1. VCuZn2S4 (space group Fddd): ML-r2SCAN+rVV10 shifted to the HSE06 gap birefringence at 589 nm 0.5
2. RbCsPF5 (space group Cmcm): ML-r2SCAN shifted to the HSE06 gap birefringence at 589 nm 0.06
3. Sr3SiH2 (space group Cmcm): ML-r2SCAN shifted to the HSE06 gap birefringence at 589 nm 0.6
4. Sr6CaScAgTe6Se3 (space group Pm): ML-r2SCAN+rVV10 shifted to the HSE06 gap birefringence at 589 nm 0.10
5. Cd2RbCsCl6 (space group Pmn21): ML-r2SCAN+rVV10 shifted to the HSE06 gap birefringence at 589 nm 0.006
6. C21H15NS2 (space group P-1): ML-r2SCAN+rVV10 shifted to the HSE06 gap birefringence at 589 nm 0.7
7. CaPbO3 (space group Pnma): ML-r2SCAN shifted to the HSE06 gap birefringence at 589 nm 0.07
8. Na2CeZn5Te7S (space group Cm): ML-r2SCAN shifted to the HSE06 gap+SOC birefringence at 589 nm 0.3
9. Ge18H24BN6O6 (space group P-1): ML-r2SCAN+rVV10 shifted to the HSE06 gap birefringence at 589 nm 0.16
10. TaYNaLiO5 (space group P4/nmm): ML-r2SCAN shifted to the HSE06 gap birefringence at 589 nm 0.016
11. Sr5Si2P6 (space group Pbam): ML-r2SCAN+rVV10 shifted to the HSE06 gap birefringence at 589 nm 0.21
12. ordered Cd0.5Zn0.5S (space group I-42d): ML-r2SCAN shifted to the HSE06 gap birefringence at 589 nm 0.014
13. PbCdSnP2O8 (space group P21/m): ML-r2SCAN shifted to the HSE06 gap birefringence at 589 nm 0.04
14. ScBeEuS3 (space group Cmcm): ML-r2SCAN shifted to the HSE06 gap birefringence at 589 nm 0.4
15. Pb6H5O3N (space group P1): ML-r2SCAN+rVV10 shifted to the HSE06 gap birefringence at 589 nm 0.22
16. barium cobalt niobate (space group P-3m1): ML-r2SCAN+U shifted to the HSE06 gap birefringence at 589 nm 0.017
17. Tl6IBr5 (space group C2/m): ML-r2SCAN+rVV10 shifted to the HSE06 gap birefringence at 589 nm 0.004
18. AuPuSrS3 (space group P21/m): ML-r2SCAN+rVV10 shifted to the HSE06 gap birefringence at 589 nm 0.6
19. C10H16Cl2N4O8 (space group P-1): ML-r2SCAN+rVV10 shifted to the HSE06 gap birefringence at 589 nm 0.19
20. CeLi2RbBr4F2 (space group Cc): ML-r2SCAN+U+rVV10 shifted to the HSE06 gap birefringence at 589 nm 0.03
21. NpCe3Rb3S8 (space group R-3m): ML-r2SCAN+rVV10 shifted to the HSE06 gap birefringence at 589 nm 0.23
22. scandium(III) sulfide (space group R-3): ML-r2SCAN shifted to the HSE06 gap+SOC birefringence at 589 nm 0.06
23. Mo2In3FrAs2O14 (space group P-1): ML-r2SCAN+U shifted to the HSE06 gap birefringence at 589 nm 0.10
24. TaCa3NaB2O9 (space group P21/c): ML-r2SCAN shifted to the HSE06 gap birefringence at 589 nm 0.03